Estimates for ideal, clean interfaces

formula  method  remark  work of separation W_sep [J m-2]
I-43d Y2C3(110) on Fm-3m RbBr(100)  surrogate r²SCAN+rVV10  this method failed a lab check: work of separation  0.57
monoclinic HfO2(11-1) with a tetragonal FeF2(001) overlayer  surrogate r²SCAN+rVV10  -  1.48
RuAl(110) on BaF2(111) (fluorite structure)  surrogate r²SCAN+rVV10  this method failed a lab check: a work of adhesion's change between two substrates  0.57
wurtzite-derived Mg2PN3(100) with a tetragonal Rb2HgO2(110) overlayer  surrogate r²SCAN+rVV10  -  1.28
rhombohedral CaMgC2O6(21-34) with an orthorhombic NiSi(111) overlayer  surrogate r²SCAN+rVV10  this method failed a lab check: work of separation  0.99
Fm-3m YB12(111) on P63/mmc Mg(10-10)  surrogate r²SCAN+rVV10  -  3.88
P63mc BeO(11-20) on R-3m Sr3V2O8(0001)  surrogate r²SCAN+rVV10  -  0.64
F-43m BeTe(100) on Fm-3m CaS(100)  surrogate r²SCAN+rVV10  -  0.94
Im-3m Cs(100) on Pm-3m Cu3Au(111)  surrogate r²SCAN+rVV10  -  1.19
trigonal Ag2F(01-11) with a cubic PtSn2(110) overlayer  surrogate r²SCAN+rVV10  -  1.2
orthorhombic Sr2Si(001) with a hexagonal Nd(0001) overlayer  surrogate r²SCAN+rVV10  this method failed a lab check: work of separation  1.23
P6/mmm SrAg5(0001) on R-3c Ti2O3(0001)  surrogate r²SCAN+rVV10  -  1.53
hexagonal YCu5(0001) with a tetragonal TaO2(100) overlayer  surrogate r²SCAN+rVV10  -  1.99
trigonal Ag2F(10-10) with a cubic Co2MnGa(100) overlayer  surrogate r²SCAN+rVV10  -  2.58
Im-3m Fe(111) on I41/amd YVO4(100)  surrogate r²SCAN+rVV10  this method failed a lab check: work of separation  1.6
tetragonal GeO2(100) with a hexagonal WC(10-11) overlayer  surrogate r²SCAN+rVV10  this method failed a lab check: work of separation  2.76